{"formula": "VN(100) (Fm-3m) grown on GaSe(0001) (P-6m2)", "xc": "ML-r²SCAN+rVV10", "remark": "this method failed a lab check", "ideal work of separation (W_sep) [J/m^2]": 0.45}
{"formula": "Ca3RbO", "sg": "Pm-3m", "case": "(210) face", "xc": "ML-DFT (r2SCAN)", "surface energy per unit area [J/m^2]": 0.36}